Output of a DFT surrogate (not simulated directly).

We ran ML-r²SCAN on AuCuNb₂Ta₂ [Cmmm] and found that its elastic constant C66 is 72.5 GPa.

We ran ML-r2SCAN+rVV10 on Sn2OS [Pmc21] and found that its energy separation between the two highest valence bands is 0.452 eV.